Throughout this document, values are a machine-learned model's estimates of what the named functional would produce, not calculations or measurements. Some random noise has been added.

As for Ga on Si(100) with a substitutional selenium atom at the interface (remark: an idealized interface), the segregation energy (dopant energy at the best interface site minus that inside the semiconductor) with ML-predicted r2SCAN comes out at -2.3 eV.
Going by ML-predicted r2SCAN+rVV10, the impurity-modified work of separation for Pt3Sn(111) on rock salt-structured TiC(001) with 2.9 atoms of boron per square nanometre where the two meet (remark: this method has passed no lab check, and failed one on pairs that react) should be about 2.8 J m⁻².
The ML-predicted HSE06 functional places the total cluster binding energy for the vacancy-dopant cluster Se2AlV in Ge (germanium) (remark: all defects neutral) at about 5.11 eV.
Density functional theory with ML-predicted HSE06 puts the association energy (positive if bound) for neutral defects for Fe on W's site next to interstitial Mo in 2H-WS2 (P63/mmc) at about 2.4 eV.
The binding energy (positive if they attract) (between neutral defects) for the barium–vacancy pair (BaGe–VGe) in diamond-cubic Ge (Fd-3m, No. 227), according to ML-predicted HSE06, is 2.8 eV.
The ML-predicted r2SCAN prediction for the segregation energy (best interface site versus semiconductor bulk, negative values favour pile-up) of an interstitial hydrogen atom at the interface that Si(100) forms with a-Lu0.8Ti0.2O1.6 (remark: an idealized interface; a learned potential made the glass) is -1.2 eV.
Our ML-predicted r2SCAN estimate of the solute segregation energy (energy with the dopant at its preferred interface site less that with it in the semiconductor) for an interface between Y3Si5 and Ge(100) containing an interstitial tantalum atom (remark: an idealized interface) is -2.7 eV.
The ML-predicted r2SCAN solute segregation energy (energy with the dopant at its preferred interface site less that with it in the semiconductor) for one platinum atom in an interstitial position at the junction of Bi and Si(111) (remark: an idealized interface) is -1.43 eV.
Result for Nb(110) bonded to β-YF3-structured YF3(010) with zirconium at 13.3 atoms per nm² in between (remark: this method failed a lab check: a work of adhesion's change between two substrates), ML-predicted r2SCAN+rVV10 level, interfacial work of separation: about 0.84 J m⁻².
Method: ML-predicted HSE06; property: sequential binding energy (energy with which the preformed neutral cluster holds one further neutral interstitial); structure: Si containing the nickel interstitial attached to a vacant site bordered by three Ga in substitutional positions; value: 2.0 eV.
The entry for tellurium on a host lattice site at the interface of LaIr5 on Si(111) (remark: an idealized interface) records the ML-predicted r2SCAN segregation energy (best interface site versus semiconductor bulk, negative values favour pile-up) as -1.13 eV.
Checked the ML-predicted r2SCAN+rVV10 relaxed film-substrate work of separation for an interface holding 7.2 atoms/nm² of chlorine between In(101) and Al-terminated γ-LiAlO2-structured LiAlO2(101) (remark: this method failed a lab check: a work of adhesion's change between two substrates) and got about 1.3 J m⁻².
The predicted association energy (neutral defects, positive = bound) for a vacancy of S next to Ga on Mo's site in 2H-MoS2 (P63/mmc), using ML-predicted HSE06, is 1.88 eV.
This section concerns selenium at a site normally held by Si at the interface of SiGe(110) with an overlayer of Ru2Si (Co2Si type) (remark: an idealized interface), whose segregation energy (negative when the best interface site is more stable than a site inside the semiconductor) in ML-predicted r2SCAN is -2.4 eV.
For Co at an interstitial site paired with a Be dopant on an Y site (Coᵢ–Be_Y) in C-type yttrium(III) oxide, we find the ML-predicted HSE06 pairing energy for neutral defects (positive if bound) to be 6.1 eV.
The entry for a defect pair of Na on the Zn site and Cl on the Te site in ZnTe (F-43m, no. 216) records the ML-predicted HSE06 binding energy (positive if they attract) (between neutral defects) as 2.6 eV.
